Estimates, from a fitted model

# ML-estimated formation enthalpy [eV/atom]; ML-estimated heat conductivity [W m⁻¹ K⁻¹]
PdSrCaO₃: -2.39 3.43
Ge2Yb2Te5: -0.83 0.90
Zr₂Tb₂O₇: -3.84 1.95
GdPd5: -0.50 33.1
BaH₆Sn: -0.14 2.03
P₆Cl₄O₂: -0.74 2.59
Zr2CeO6: -3.73 4.76
TbSbO₄: -2.68 4.97
ScSmOF₄: -4.23 1.94
WSiCu (P6₃/mmc): -0.14 15.1
EuOF: -3.81 4.62
TaNdTe₄: -0.89 0.89
Co0.3Zn0.7F2: -2.54 3.55
Pd₂Gd: -0.86 16.8
NH₄GaS₂O₈: -1.32 1.52
AlHO: -2.04 13.2
YF₂: -3.74 10.0
In₃Zr₅ (P6₃/mcm): -0.43 4.02
Eu₂Cs: -0.02 1.01
Pd16As7: -0.41 10.1
BeTeO₄: -1.75 18.1
YF13 (Fm-3c): -1.22 1.80
ErSi3: -0.42 22.0
P0.02V0.98H1.5: -0.24 22.9